Predictions of a model fitted to DFT (not simulated directly):

amorphous 36SiO<sub>2</sub>-32.6BaO-16.3Ta<sub>2</sub>O<sub>5</sub>-15.1HfO<sub>2</sub> (mol%)
functional: ML-r2SCAN+rVV10
remark: a learned potential made the glass
elastic modulus: 65 GPa